Sr4Ga2HfWO12 in Cm, (001) surface, from the bulk band edges
functional: ML-DFT-r2SCAN
IP: 5.13 eV

LuCo2Si2 in I4/mmm, Co migration by the interstitial mechanism, path: the easiest
functional: ML-r²SCAN on a learned potential's paths
migration barrier Em: 1.61 eV

Be1 Mg1 O4 Zn2 in I-42m, no. 121
functional: ML-r²SCAN+U and HSE06
clamped-ion dielectric permittivity ε(∞): 3.32

Cu5 Fe1 Rh4 in C2/m, no. 12
functional: ML-DFT-r2SCAN
free-carrier plasma frequency: 4.09 eV

Al3 Ga1 O6 in Cm, no. 8, Nb_Al, at the chemical potential limit most favorable to the defect
functional: ML-r²SCAN with HSE06 band edges
remark: further charges may be stable
E_form (EF at midgap): 1.01 eV

Cl6 Eu2 K1(2-1-12) surface in P-31m, no. 162
functional: ML-r²SCAN+rVV10
surface energy: 0.30 J/m2

monolayer WSSe (S side down) on Zn(0001)
functional: ML-r²SCAN+rVV10 with HSE06 band edges
remark: this method failed a lab check
Schottky barrier to the conduction band: 0.37 eV

Ge1 S1 in Pnma, no. 62, sulfur diffusion via vacancies, ion charge: -2, path: the easiest
functional: ML-r²SCAN+rVV10 on a learned potential's paths
migration barrier Em: 0.72 eV

Ca1 Co2 O8 P2 in P-1, no. 2, temperature: 300 K
functional: ML-r²SCAN+U
κL (isotopically pure): 2.33 W/(m K)

film of amorphous Al0.6Ca0.4O1.3 on 4H-SiC
functional: ML-r²SCAN with hybrid band edges
remark: a learned potential made the glass; this method failed a lab check
conduction band offset Ec(insulator) − Ec(semiconductor): 0.65 eV

Cu3TaTe4 in P-42m, interstitial Br
functional: an ML model of the study of a defect (r²SCAN, against HSE06's band edges)
remark: further charges may be stable
ΔHf of the defect at EF = E_VBM + Eg/2 in its most favorable growth limit: 2.50 eV

amorphous SiO2/HfO2 stack with an oxide layer whose cations are 75% strontium and 25% magnesium
functional: ML-DFT-r2SCAN
remark: a learned potential made the glass; this method failed a lab check; the HfO2 is largely crystalline
threshold-voltage change (ΔVTH): -1.007 V

F8 Mn2 Si1 in C2/m, no. 12
functional: ML-r²SCAN+rVV10 and HSE06
total (electronic + ionic) dielectric constant: 6.9

Au1 Ir4 Sc1 in F-43m, no. 216
functional: ML-DFT-r2SCAN
shear elastic modulus: 98 GPa

amorphous SiO2/HfO2 stack with an oxide layer whose cations are 75% strontium and 25% praseodymium
functional: ML-DFT-r2SCAN
remark: a learned potential made the glass; this method failed a lab check; the HfO2 is largely crystalline
threshold-voltage change (ΔVTH): -1.053 V

film of Mo2B on AlGaN2(10-10)
functional: ML-r²SCAN with HSE06 band edges
remark: this method failed a lab check
Schottky barrier to the conduction band: 1.67 eV

F6 H1 Ti1 Tl1(100) surface in P1, no. 1
functional: ML-DFT-r2SCAN
surface energy: 0.13 J/m2

Li3O2 in R32, (01-12) surface
functional: ML-DFT-r2SCAN
DFT-r2SCAN adsorption energy of atomic hydrogen: -0.39 eV

Au1 Nb6 Rh1(12-31) surface in P6/m, no. 175
functional: ML-DFT-r2SCAN
electron work function: 4.02 eV

Ti4CrZn3Ga8 in P4/mmm
functional: ML-DFT-PBEsol
predicted Eg: 0.00 eV

Be1 Ca1 Mg1 Sr4 Te7 in P3m1, no. 156, temperature: 300 K
functional: ML-r²SCAN+rVV10
κL (isotopically pure): 1.86 W/(m K)

B1 Ga1 Hf1 O5(11-1) surface in P-1, no. 2, from the bulk band edges
functional: ML-DFT-r2SCAN
IP: 7.68 eV

Cu1 Ga3 Ge8 Pd4 Rh2(101) surface in P2, no. 3
functional: ML-DFT-r2SCAN
surface energy: 1.03 J/m2

Ge2 N2 O1 in Cmc2_1, no. 36, neutral V_Ge, Ge-rich conditions
functional: ML-DFT-r2SCAN
E_f: 8.14 eV